Estimates, from a fitted model

Columns: ML-estimated band gap [eV]; ML-estimated linear thermal expansion coefficient [10⁻⁶ K⁻¹]; ML-estimated volume modulus [GPa]
Ga₃AsP₂ | 2.08 5.5 81
CsNb₀.₆Sb₀.₄WO₆ | 3.35 10 69
NaRb2PS2 | 2.44 29 19.6
MgW₀.₉S₀.₁O₄ | 4.00 8 142
Cs9Rb2Al3SiF24 | 9.14 28 29.2
Ca2YTaTe6 | 0.55 15 35.4
NaPSe₂ (P1) | 2.03 27 20.7
Tb3FeAlSe7 | 1.12 11 58